Rough figures, taken from calculations and perturbed at random.

For the (2+/+) defect level above the top of the valence band of a complex of Zr replacing Hf and Sr replacing Hf in orthorhombic HfO₂ (hafnium oxide) (Pca2₁) (remark: the host may rearrange around Sr_Hf–Zr_Hf(+2); the host may rearrange around Sr_Hf–Zr_Hf(+1)), approximate PBE0 yields 0.92 eV.
We consider an YFeO₃ (100)/GaP (110) junction, for which the approximate r²SCAN+rVV10 with HSE06 band edges valence band offset of the film with respect to the substrate is -2.3 eV.
Checked the approximate HSE06 association energy (neutral pair from neutral constituents, energy cost of separating the pair) for a complex of N replacing S and N replacing S in 2H-S₂W and got 0.80 eV.
Turning to Mn migration by the vacancy mechanism in Au (Fm-3m, fcc, on Au's site, paired with a vacancy of Au), the approximate r²SCAN ΔE_m for 3D migration amounts to about 0.8 eV.
[approximate r²SCAN] The lowest obtained energy ΔE_min at 4.4 Å defect spacing and charge 0, measured from the closest-pair configuration for Al on Ga's site next to S on O's site in β-Ga2O3 (C2/m) is -0.3 eV.
Going by approximate HSE06, the association energy (neutral pair from neutral constituents, energy cost of separating the pair) for a complex of a vacant Be site and F replacing O in bromellite (BeO) should be about 8.50 eV.
Within approximate r²SCAN (Ansatz, relaxing), the grain boundary segregation energy per defect for a Σ5(210) grain boundary in Cu with Si in hole 1 comes to -0.28 eV.
Modelling vacancy-assisted diffusion of substitutional Au on Nb sites in Nb with approximate r²SCAN, one finds that the energy of the highest saddle point for an impurity jump is 1.8 eV.
Within approximate r²SCAN+rVV10 with HSE06 band edges, the valence band offset of the film with respect to the substrate for a TiO₂ (112) (I4₁/amd)/Bi₂GeO₅ (100) junction comes to -0.34 eV.
